Estimates, from a fitted model

# ML-estimated bandgap [eV]; ML-estimated formation enthalpy per atom [eV per atom]; ML-estimated Debye temperature Θ_D [kelvin]; ML-estimated volume per atom [Å³ per atom]; ML-estimated high-frequency relative permittivity
InAlTe3: 1.37 -0.55 175 34 8.0
SnCoS3: 1.11 -0.52 280 19.4 9.0
FeV2TbO8 (I4_1/amd, #141): 1.99 -2.6 429 13.1 4.54
Ag0.05Au1.95O3: 1.68 -0.05 263 13.0 7.5
Cu2.05Mn0.98Sn0.99Se3.76S0.24: 1.24 -0.46 223 24 9.3
CdSr2SeO6: 3.76 -2.1 382 13.2 3.66
Zn3Er3P5: 0.93 -1.1 333 20 11.0
CoBa2O3F: 1.65 -2.7 306 16.5 3.94
Pb0.61Sr0.39Se: 1.34 -1.2 194 30 10.4
Nb3O8Pt2: 1.40 -2.1 364 12.0 7.4
Sn3Ag4As4S13: 1.89 -0.29 195 23 7.4
GaInSeS2: 2.50 -0.8 228 25 5.7
NaGa2LiSe4: 3.04 -1.0 214 24 5.0
DyYbS3: 1.93 -2.3 269 22 7.0
Rb2NaInCl6: 4.65 -1.9 205 28 2.66
Li1.75Rb0.25O: 5.61 -1.9 599 10.4 2.75
HoKSe2: 3.17 -2.0 237 28 5.01
AgCr1.9Sn0.1S4: 0.97 -0.72 255 18.5 9.2
GdBr3S4: 2.49 -1.0 156 28 4.71
NbO66: 2.97 0.00 204 14.3 2.80
NaCl0.3Br0.7: 7.10 -1.9 240 25 2.55
Ge4PbAs3: 0.43 -0.04 224 23 22.2
Fe2O2.72F0.28: 2.17 -1.8 550 10.4 5.9
EuRbCl3: 3.05 -2.6 181 33 2.55